ML estimates (not calculations)

ML-r2SCAN gives TiMoSi2 (Pmc21) a D(EF) of 0.342 per eV per atom.

ML-r2SCAN predicts that K7O2At3 (I4/mmm) has an estimated smallest direct gap including spin–orbit coupling (SOC) of 1.14 eV.

ML-r2SCAN predicts that Ba2Rh5Si4 (Fmmm) has an interband contribution to ε2 at 1 eV of 25.1.

ML-r2SCAN+rVV10 predicts that C6H9N3S3 (P63/m) (at 300 K) has a median mean free path (MFP) of heat-conducting phonons of 12.0 nm.

ML-r2SCAN gives the sodium magnesium oxide Na6MgO4 (P42/nmc) (T/K = 300) a % of heat-carrying phonon scattering from 4ph processes of 8.6.

ML-r2SCAN gives the uranium nickel antimonide UNiSb2 (P4/nmm) an E_coh per atom of 4.31 eV per atom.

ML-r2SCAN+rVV10, against HSE06's band edges predicts that Sb substituting for Te (SbTe) in magnesium cadmium telluride MgCd3Te4 (Amm2) has an ionization energy of the deepest defect level, measured from the nearer band edge of 0.65 eV.

ML-r2SCAN predicts that the La-Mn-Al compound LaMnAl4 (Cmcm) has a lowest bulk plasmon energy of 14.2 eV.

ML-r2SCAN gives Zr6PdSc2 (P-62m) a ν of 0.304.

ML-r2SCAN+SOC predicts that Ca3Ge4P6 (P21/m) has a SOC-induced spin-splitting parameter α (conduction band) of 0.0000 eV Å.

ML-r2SCAN gives Cu2FeTe2Se (Imm2) an E_coh per atom of 3.37 eV per atom.

ML-r2SCAN gives the iron aluminum telluride Fe4AlTe8 (F-43m) a saturation magnetization of 0.063 T.

ML-r2SCAN gives the zirconium magnesium iridium oxide ZrMgIrO6 (P-31c) (T/K = 300) a phonon frequency below which 50% of the heat is carried of 65.4 cm-1.

ML-r2SCAN gives the dysprosium platinum indium germanide Dy2Pt3InGe4 (P-4m2) an interband contribution to ε2 at 5 eV of 8.5.

ML-r2SCAN shifted to the HSE06 gap gives YBi2O4Cl (P4/mmm) a birefringence Δn at long wavelengths of 0.083.

ML-r2SCAN shifted to the HSE06 gap gives Ba4Ac2Ge3O13 (P4/mmm) a refractive index at 589 nm for light polarized along c of 1.89.